ML estimates for possibly hypothetical materials

With ML-r2SCAN+rVV10 with HSE06 band edges, we obtain for Nb(110) on BaWO4(001) (scheelite structure) a Schottky barrier height for electrons of 1.48 eV.
Calculations on the Ir (001)/Sr-terminated SrHfO3 (101) interface with ML-r2SCAN+rVV10 with HSE06 band edges yield a Schottky barrier height for electrons of 2.65 eV.